{"compound": "orthorhombic Ba1 Sc2 Se4", "space_group": "#59", "method": "ML-HSE06+D3", "remark": "without LO-TO splitting", "top optical phonon [cm-1]": 294}
{"compound": "monoclinic Pd1 S5 Sr6", "space_group": "#12", "method": "ML-r2SCAN+rVV10", "remark": "without LO-TO splitting", "top optical phonon [cm-1]": 231}
{"compound": "monoclinic La4 S4 Te3", "space_group": "#12", "method": "ML-r2SCAN+rVV10", "remark": "without LO-TO splitting", "top optical phonon [cm-1]": 293}
{"compound": "calcite-type ytterbium borate", "method": "ML-HSE06", "remark": "without LO-TO splitting", "top optical phonon [cm-1]": 1303}
{"compound": "triclinic Bi1 Ca2 Ga1 S5 Te2 Zn1", "space_group": "#2", "method": "ML-r2SCAN+rVV10", "remark": "without LO-TO splitting", "top optical phonon [cm-1]": 358}
{"compound": "trigonal Mo3 S4 Se2", "space_group": "#156", "method": "ML-r2SCAN+rVV10", "remark": "without LO-TO splitting", "top optical phonon [cm-1]": 466}
{"compound": "rhombohedral Ba1 Br6 Pu1", "space_group": "#148", "method": "ML-r2SCAN+U", "remark": "without LO-TO splitting", "top optical phonon [cm-1]": 191}
{"compound": "LiSi2Cu", "space_group": "P42/nmc", "method": "ML-r2SCAN", "remark": "without LO-TO splitting", "top optical phonon [cm-1]": 464}
{"compound": "orthorhombic sodium fluoroberyllate (Na2BeF4)", "space_group": "#62", "method": "ML-r2SCAN", "remark": "without LO-TO splitting", "top optical phonon [cm-1]": 894}
{"compound": "hexagonal Pr1 Re2", "space_group": "#194", "method": "ML-r2SCAN", "remark": "without LO-TO splitting", "top optical phonon [cm-1]": 234}
{"compound": "tetragonal Fe2 Hf1 Sc1 Si2", "space_group": "#111", "method": "ML-r2SCAN", "remark": "without LO-TO splitting", "top optical phonon [cm-1]": 376}
{"compound": "triclinic Ca2 In1 Nb1 O6", "space_group": "#2", "method": "ML-r2SCAN", "remark": "without LO-TO splitting", "top optical phonon [cm-1]": 786}
{"compound": "monoclinic gadolinium tantalate (GdTaO4)", "space_group": "#14", "method": "ML-r2SCAN", "remark": "without LO-TO splitting", "top optical phonon [cm-1]": 866}
{"compound": "orthorhombic Ag1 Ga1 S4 Sn1", "space_group": "#74", "method": "ML-r2SCAN", "remark": "without LO-TO splitting", "top optical phonon [cm-1]": 362}
{"compound": "monoclinic Ba3 Hf1 O9 P2", "space_group": "#5", "method": "ML-r2SCAN+U", "remark": "without LO-TO splitting", "top optical phonon [cm-1]": 1039}
{"compound": "Hf4TiSn3O16", "space_group": "P1", "method": "ML-r2SCAN", "remark": "without LO-TO splitting", "top optical phonon [cm-1]": 769}
{"compound": "monoclinic Ag1 Mo1 O8 Te1 V1", "space_group": "#13", "method": "ML-r2SCAN+U", "remark": "without LO-TO splitting", "top optical phonon [cm-1]": 978}
{"compound": "YPtF7", "space_group": "P21", "method": "ML-r2SCAN", "remark": "without LO-TO splitting", "top optical phonon [cm-1]": 657}
{"compound": "triclinic Nb1 O8 Ta2", "space_group": "#2", "method": "ML-r2SCAN", "remark": "without LO-TO splitting", "top optical phonon [cm-1]": 995}
{"compound": "trigonal Cu3 Sc1 Si4 W2 Zr1", "space_group": "#162", "method": "ML-r2SCAN", "remark": "without LO-TO splitting", "top optical phonon [cm-1]": 425}
{"compound": "orthorhombic B1 Mo1 Ti1", "space_group": "#63", "method": "ML-r2SCAN", "remark": "without LO-TO splitting", "top optical phonon [cm-1]": 675}
{"compound": "monoclinic Lu2 Mn1 Ni1 O6", "space_group": "#14", "method": "ML-r2SCAN+U", "remark": "without LO-TO splitting", "top optical phonon [cm-1]": 648}
{"compound": "trigonal Ba1 F6 Ir1 Ni1", "space_group": "#149", "method": "ML-r2SCAN+U", "remark": "without LO-TO splitting", "top optical phonon [cm-1]": 495}
{"compound": "Rb3Ag3Sb2", "space_group": "R-3m", "method": "ML-r2SCAN+rVV10", "remark": "without LO-TO splitting", "top optical phonon [cm-1]": 199}
{"compound": "cubic Am1 Ba2 Cu2 Nb1 O8", "space_group": "#216", "method": "ML-r2SCAN+U", "remark": "without LO-TO splitting", "top optical phonon [cm-1]": 733}
{"compound": "monoclinic Ce1 Cl1 O4 Ta1", "space_group": "#12", "method": "ML-r2SCAN", "remark": "without LO-TO splitting", "top optical phonon [cm-1]": 857}
{"compound": "tetragonal La3 N3 Ni2 Y2", "space_group": "#139", "method": "ML-r2SCAN", "remark": "without LO-TO splitting", "top optical phonon [cm-1]": 456}
{"compound": "monoclinic Cu2 S3 Si1", "space_group": "#5", "method": "ML-r2SCANh", "remark": "without LO-TO splitting", "top optical phonon [cm-1]": 555}
{"compound": "Li3Sc3HfSe8", "space_group": "R-3m", "method": "ML-r2SCAN", "remark": "without LO-TO splitting", "top optical phonon [cm-1]": 310}
{"compound": "triclinic Ba3 Ca2 F30 Ge5", "space_group": "#2", "method": "ML-r2SCAN", "remark": "without LO-TO splitting", "top optical phonon [cm-1]": 670}
{"compound": "monoclinic Ba3 Li8 N12 Si4 Sr3", "space_group": "#3", "method": "ML-r2SCAN+rVV10", "remark": "without LO-TO splitting", "top optical phonon [cm-1]": 867}
{"compound": "Fr3Li2ScF8", "space_group": "P-3m1", "method": "ML-r2SCAN", "remark": "without LO-TO splitting", "top optical phonon [cm-1]": 602}